Calculated results with some random noise added

Compound, Symmetry, Case, Method, Remark, Result
silicon, -, substitutional As on the Si sublattice next to interstitial O, approximate HSE06, -, neutral complex dissociation energy -0.01 eV
monoclinic ZrO2, P21/c, gallium in place of one zirconium atom next to titanium on the zirconium site, approximate HSE06, -, binding energy (positive if they attract) (Fermi level at the conduction band's bottom) -0.03 eV
wurtzite BeO, -, complex of F at an O site and F on the O site, approximate HSE06, -, binding energy associated with F_O(+1) + F_O(+1) → F_O–F_O(+2) -0.91 eV
polar orthorhombic HfO2, Pca21, substitutional Zr on the Hf site as a nearest neighbour of a single Ti atom replacing Hf, approximate HSE06, -, binding energy of the pair in charge state 0 -0.31 eV
α-Al2O3, -, nearest-neighbor pair of hafnium on the aluminum site and gallium substituting for aluminum, approximate HSE06, -, binding energy of the complex formed via Ga_Al(0) + Hf_Al(+1) → Ga_Al–Hf_Al(+1) 0.2 eV
α-quartz SiO2, P3221, C on O's site next to interstitial Na, approximate HSE06, -, binding energy associated with C_O(-1) + Na_i(+1) → C_O–Na_i(0) 1.35 eV
2H-WS2, P63/mmc, complex of chlorine replacing a sulfur atom and substitutional tantalum on the tungsten sublattice, approximate HSE06, -, energy gain upon Cl_S(+1) + Ta_W(-1) → Cl_S–Ta_W(0) 0.61 eV
4H-SiC, P63mc, nearest-neighbour configuration of B occupying one Si site and the B_Si substitutional defect, approximate HSE06, -, defect-pair binding energy for B_Si(-1) + B_Si(0) → B_Si–B_Si(-1) 0.34 eV
wurtzite GaN, -, F substituting for N with the Be_Ga substitutional defect as its nearest neighbour, approximate HSE06, -, binding energy in the neutral charge state 3.78 eV
zinc-blende GaAs, -, Se occupying one As site and one H atom in an interstitial position on neighbouring sites, approximate HSE06, -, complex binding energy for total charge 0 1.11 eV
"Hf0.5Zr0.5O2 in hafnia's polar orthorhombic form, with Hf and Zr in alternate (001) planes", -, Ga on Hf's site next to Mg on Hf's site, approximate HSE06, the host may rearrange around Ga_Hf–Mg_Hf(+2); the host may rearrange around Ga_Hf(+1); the host may rearrange around Mg_Hf(+1); a lower state of Mg_Hf(+1) may be missing, binding energy (positive if they attract) (Fermi level at the host's own trapped hole's level) 0.77 eV
zinc-blende InP, F-43m, Cd occupying one In site with one Si atom in place of a host In atom as its nearest neighbour, approximate HSE06, -, binding energy when E_F lies at the valence band's top 0.46 eV
rhombohedral LaAlO3, R-3c, Hf at a site normally held by Al and Mg at a site normally held by Al on neighbouring sites, approximate HSE06, -, energy released by the reaction Hf_Al(+1) + Mg_Al(+1) → Hf_Al–Mg_Al(+2) -0.09 eV
bixbyite In2O3, -, nearest-neighbour pair of C substituting for O and the F_O substitutional defect, approximate HSE06, -, pair binding energy at total charge +3 -0.19 eV
beta-Si3N4, -, nearest-neighbour configuration of interstitial H and one P atom in place of a host Si atom, approximate HSE06, -, "binding energy, neutral complex from neutral partners 3.36 eV"
InGaZnO4, P2/m, "Zn_Ga-V_In pair, an ordered alloy", approximate HSE06, Zn_Ga–v_In(-4) can rearrange into a lower defect; Zn_Ga–v_In(-4) may not be converged; Zn_Ga–v_In can rearrange into a lower defect, pair binding energy (Zn_Ga(-1) + v_In(-3) → Zn_Ga–v_In(-4)) -1.1 eV